About these data: all values are estimated by a machine-learned model of the named method and are neither calculated nor measured. Some random noise has been added.

With ML-predicted HSE06, the binding energy (cost of moving the two defects far apart, all species neutral) for interstitial Mo paired with substitutional As on the S site at nearest-neighbour distance in bulk 2H-MoS2 is about 1.9 eV.
Note that the ML-predicted HSE06 defect-pair binding energy (all species neutral, positive for attraction) for an extra Au atom between lattice sites taken up by an empty Cu lattice site in Cu2O is 2.5 eV.
The ML-predicted HSE06 prediction for the pair binding energy (energy of the isolated neutral defects minus that of the neutral pair) of Bi occupying one Hf site directly beside the Mo interstitial in hafnon, HfSiO4 is 2.5 eV.
[ML-predicted HSE06] The pair stabilization energy (energy saved by combining two neutral defects into a neutral complex) for WS2 (P63/mmc) with Bi occupying one S site sitting right next to the Ag-on-W substitution is 0.85 eV.
Next is an added F atom on top of the layer and a single Al atom replacing Mo in adjacent positions in the monolayer MoSe2 lattice, where ML-predicted HSE06 puts the neutral-pair binding energy at 1.49 eV.
In the case of the 1NN complex of the S_i defect with Mn on the B sublattice in zinc-blende BAs, the pairing energy (isolated neutral defects minus neutral pair, positive if bound) from ML-predicted HSE06 is about 2.2 eV.
Property: binding energy (drop in energy from two distant neutral defects to one neutral pair); system: the Co-on-Ga substitution paired with Li at a site normally held by Ga at nearest-neighbour distance in zinc-blende GaSb; ML-predicted HSE06 value: about 0.7 eV.
For the binding energy (neutral pair relative to its separate neutral parts, positive if bound) of the nearest-neighbour pair of the As_O substitutional defect and Sr at a site normally held by Si in SiO2, ML-predicted HSE06 yields 6.2 eV.
